{"compound": "a-SiO2/a-HfO2 (oxide layer: 50% Rb + 50% In, 3.6×10¹⁴ cations/cm²)", "method": "ML-DFT (r2SCAN)", "remark": "a learned potential made the glass; this method failed a lab check; the HfO2 is largely crystalline", "gate threshold voltage shift [V]": -1.226}
{"compound": "C8H18Br4Si2", "space_group": "P-1", "method": "ML-hybrid DFT (HSE06)", "optical permittivity ε_opt": 2.77}
{"compound": "Re4Si7 (rhenium silicide)", "space_group": "P-4c2", "system": "(100) surface plane", "method": "ML-DFT (r2SCAN)", "valence band maximum below the vacuum level [eV]": 4.77}
{"compound": "amorphous Al44Ba27Te29", "method": "ML-r2SCAN with HSE06's shift", "remark": "a learned potential made the glass; this method failed a lab check", "estimated Tauc bandgap E_g [eV]": 1.98}
{"compound": "Sb", "space_group": "R-3m", "system": "dilute Al solute", "method": "ML-r2SCAN+rVV10", "dissolution energy from the elemental solute [eV]": 0.34}
{"compound": "LaYIr2B2N2", "space_group": "P4mm", "method": "ML-DFT (r2SCAN)", "estimated energy band gap [eV]": 0.00}
{"compound": "K2As2O5F2", "space_group": "P21", "method": "ML-DFT (r2SCAN)", "electron band mass [m_e]": 0.70}
{"compound": "intermetallic Ti3AlNb4", "space_group": "Pm-3m", "method": "ML-DFT (PBEsol)", "G-modulus [GPa]": 30.3}
{"compound": "monolayer PdSe2 on Fe(110)", "method": "ML-r2SCAN+rVV10 with HSE06 band edges", "remark": "this method failed a lab check", "n-type SBH [eV]": 1.09}
{"compound": "Cs3In4Ga2Ag3Te12", "space_group": "P-1", "method": "ML-r2SCAN and r2SCAN+rVV10", "optical permittivity ε_opt": 7.14}
{"compound": "CaSi3/a-ZrO2 interface", "method": "ML-DFT (r2SCAN)", "remark": "a learned potential made the glass", "unrelaxed W_ad [J/m²]": 2.07}
{"compound": "Cu", "space_group": "Fm-3m", "system": "dilute Se solute", "method": "ML-DFT (r2SCAN)", "dissolution energy from the elemental solute [eV]": 0.71}
{"compound": "intermetallic Ta5Mo3", "space_group": "P2/m", "method": "ML-DFT (r2SCAN)", "estimated energy band gap [eV]": 0.00}
{"compound": "interface of Al0.875Ga0.125As0.3125Sb0.6875 with In0.75Al0.25As0.4375P0.5625 grown on GaSb(001)", "method": "ML-HSE06 with spin–orbit coupling", "remark": "this method failed a lab check", "CBO (In0.75Al0.25As0.4375P0.5625 relative to Al0.875Ga0.125As0.3125Sb0.6875) [eV]": -0.65}
{"compound": "intermetallic Ba2Au17", "space_group": "R-3m", "method": "ML-DFT (r2SCAN)", "G-modulus [GPa]": 19.9}
{"compound": "Pd3In2P (palladium indium phosphide)", "space_group": "Cmcm", "system": "(131) surface plane", "method": "ML-DFT (r2SCAN)", "ΔE_S* (r2SCAN) [eV]": -1.01}
{"compound": "SrCu6Au2Te3", "space_group": "P4mm", "system": "(001) surface", "method": "ML-DFT (r2SCAN)", "surface energy [J/m²]": 0.41}
{"compound": "ZrCuAg2", "space_group": "Pmm2", "system": "(112) surface", "method": "an ML model of the study of adsorption in HSE06 (starting from r2SCAN's structures)", "hybrid-DFT (HSE06) adsorption energy for *F [eV]": -2.09}
{"compound": "Fm-3m ErAs(100) on P63mc MgTe(10-10)", "method": "ML-r2SCAN+rVV10 with HSE06 band edges", "remark": "this method failed a lab check; 4f levels left out", "n-type SBH [eV]": 1.81}
{"compound": "Cr3Ag2GeF16", "space_group": "Pmc21", "system": "interstitial hydrogen (H_{i}), under the most favorable growth conditions for the defect", "method": "ML-r2SCAN with HSE06 band edges", "remark": "further charges may be stable", "ΔH_f (E_F = E_VBM + E_g/2) [eV]": 1.06}
{"compound": "CaSb2H2F14", "space_group": "P21/c", "method": "ML-DFT (r2SCAN)", "m_h* [m_e]": 28.4}
{"compound": "TlSmF4", "space_group": "Pnma", "system": "F vacancy", "method": "ML-hybrid DFT (HSE06)", "remark": "further charges may be stable; 4f levels left out", "(1+/0) thermodynamic transition level above the valence band edge [eV]": 3.78}
{"compound": "Sc3Pt/a-ZrO2 interface, interfacial oxygen 4.5 nm⁻²", "method": "ML-DFT (r2SCAN)", "remark": "a learned potential made the glass", "unrelaxed W_ad [J/m²]": 4.46}
{"compound": "interface of Al0.5625Ga0.4375P0.6875Sb0.3125 with GaP0.0625As0.9375 grown on Ge(110)", "method": "ML-HSE06 with spin–orbit coupling", "remark": "this method failed a lab check", "VBO (Al0.5625Ga0.4375P0.6875Sb0.3125 relative to GaAs0.9375P0.0625) [eV]": -0.03}